# Properties predicted by machine learning (not first-principles results)

1. β-AlIn0.25Ga0.75O3/β-AlIn0.5Ga0.5O3 on β-Al0.25Ga1.75O3(001): an ML model of a dielectric-dependent hybrid + SOC (remark: this method failed a lab check) valence band offset of β-AlIn₀.₂₅Ga₀.₇₅O₃ with respect to β-AlIn₀.₅Ga₀.₅O₃ -0.2 eV
2. GaMoO₂ in P6̄m2, #187: ML-r2SCAN predicted band gap 0.0 eV
3. amorphous Ta80Zr20 oxide: ML-r2SCAN+rVV10 (remark: a learned potential made the glass) density (d) 7.2 g/cm^3
4. P2₁3 CoSi(100)/Fddd Sc₂Se₃(001): ML-r2SCAN+rVV10 with HSE06 band edges (remark: this method failed a lab check) n-type Schottky barrier 0.4 eV
5. Th3SbAs3 in R3c: ML-r2SCAN and r2SCAN+rVV10 ε(0) 33
6. MgZn₃Se₄ in I4̄2m, #121, tellurium interstitial (Teᵢ), in the growth that favours it most: ML-r2SCAN with HSE06 band edges (remark: further charges may be stable) defect formation energy with EF halfway between the VBM and CBM 2.8 eV
7. Sr₃Al₂Si₃O₁₂ in Ia3̄d, #230, silicon vacancy hopping, ion charge: 3, path: the easiest: ML-r2SCAN on a learned potential's paths activation energy for migration 2.4 eV
8. ZnBeSi₂N₄ in I4̄, #82, lithium atom occupying a zinc lattice site (LiZn), in the growth that favours it most: ML-r2SCAN with HSE06 band edges (remark: further charges may be stable) defect formation energy with EF halfway between the VBM and CBM 1.0 eV
9. R-3m Bi2Te3(0001) on F-43m SiGe(110), fit 2: ML-r2SCAN+rVV10 with HSE06 band edges valence band offset of Bi₂Te₃ with respect to SiGe -0.5 eV
10. film of Au₃Zn on ZnTe(110): ML-r2SCAN interfacial energy 0.7 J/m^2
11. Y₄Te₃S₃ in Cm, #8, (201̄)-oriented surface: ML-r2SCAN+rVV10 surface energy per unit area 0.5 J/m^2
12. Ba₂Sr₂MgSiO₆ in C2/c, #15: ML-r2SCAN predicted band gap 1.7 eV